ML-HSE gives the (100) surface of Ba(OCN)I (Pnma) (from the bulk band edges) a VBM depth below vacuum of 6.94 eV.
ML-r²SCAN gives the Ga2BaO4 (101) surface (Cm, No. 8) (from the bulk band edges) a VBM depth below vacuum of 6.40 eV.